Compound, Space group, Case, Method, Remark, Result
titanium aluminide (101)/α-cristobalite-type silica(001) interface, -, -, ML-r2SCAN+rVV10, this method failed a lab check, ideal work of separation (W_sep) 2.34 J m-2
Pd on amorphous HfO2, -, -, ML-r2SCAN, a learned potential made the glass, unrelaxed interfacial separation energy per unit area 1.27 J m-2
Li2SrGeSe4, "P-1, No. 2", -, ML-r2SCAN, -, high-frequency dielectric constant ε∞ (r2SCAN) 5.17
Ba6BiP3, "P21/m, No. 11", temperature: 300, ML-r2SCAN+rVV10, -, "average lattice thermal conductivity κL at 300 K without isotope scattering (Boltzmann transport equation, r2SCAN) 0.82 W m-1 K-1"
KCdGeAs2, "P-1, No. 2", "(100) surface, from the bulk band edges", ML-r2SCAN+rVV10, -, valence band maximum below the vacuum level 2.71 eV
Rb2IrO3, "C2/c, No. 15", -, ML-r2SCAN, -, me* 15.8 mₑ
P63/mmc LaSeF(0001) on F-43m BeS(100), -, -, ML-r2SCAN+rVV10, this method failed a lab check, separation work 1.19 J m-2
La2AlSe5, "P1, No. 1", -, ML-r2SCAN, -, high-frequency dielectric constant ε∞ (r2SCAN) 8.5
YGa7N8, "Cm, No. 8", -, ML-r2SCAN+rVV10, -, "average lattice thermal conductivity κL at 300 K without isotope scattering (Boltzmann transport equation, r2SCAN) 46 W m-1 K-1"
Y2VAgSn5, "P-6m2, No. 187", -, ML-r2SCAN+rVV10, -, estimated energy gap 0.00 eV
"SiAlScLaON glass (15 at.% Si, 11.9 at.% Al, 10 at.% Sc, 1.5 at.% La, 54.9 at.% O and 6.8 at.% N)", -, -, ML-HSE06, a learned potential made the glass, estimated band gap (tail states included) 4.71 eV
RbVI3, "P63/mmc, No. 194", -, ML-r2SCAN+U+rVV10, -, effective hole mass 3.5 mₑ
rhombohedral GST124(0001) grown on tetragonal neodymium oxytelluride (102), -, -, ML-r2SCAN+rVV10 with HSE06 band edges, 4f levels left out, hole barrier from GeSb2Te4 into Nd2O2Te -0.22 eV
Ag2SrMg2Te4, "Pna21, No. 33", -, ML-r2SCAN+rVV10, -, me* 0.225 mₑ
InGaAs (In content 87.5%)/Al0.4375Ga0.5625As0.5625Sb0.4375 interface (substrate: Zn0.25Cd0.75Se(001)), -, -, ML-HSE06 + SOC, this method failed a lab check, electron barrier from In0.875Ga0.125As into Al0.4375Ga0.5625As0.5625Sb0.4375 0.96 eV
YSn2MoO8, "P2/c, No. 13", -, ML-r2SCAN+U, -, me* 3.2 mₑ
rhombohedral germanium telluride (11-20) on top of trigonal CaZn2As2(0001), -, -, ML-r2SCAN+rVV10, this method failed a lab check, separation work 0.55 J m-2
Cd0.0625Mg0.9375Se0.9375Te0.0625/In0.4375Al0.125Ga0.4375As on InP(001), -, -, ML-HSE06 + SOC, this method failed a lab check, hole barrier from Cd0.0625Mg0.9375Se0.9375Te0.0625 into In0.4375Al0.125Ga0.4375As -1.41 eV
C2H3O7PU, "P21/c, No. 14", -, ML-r2SCAN+rVV10, -, me* 29 mₑ
VSiGeF11, "Pnna, No. 52", -, ML-r2SCAN and r2SCAN+rVV10, -, static dielectric constant ε0 5.78
KCuUS4, P-1, "U migration by the interstitial mechanism, charge: 2, path: the easiest", ML-HSE06 on a learned potential's paths, -, migration barrier Em 1.09 eV
cubic carbon(111) covered by orthorhombic dicobalt silicide (001), -, -, ML-r2SCAN+rVV10 with HSE06 band edges, this method failed a lab check, Ec − EF at the interface 4.34 eV
ZrPtF6, "P2/c, No. 13", Pt self-interstitial, ML-DD-RSH-CAM, further charges may be stable, (0/−) level relative to the valence band maximum 4.91 eV
BaMgZrSnSe6, P-1, (011) surface, ML-r2SCAN, -, valence band maximum below the vacuum level 5.67 eV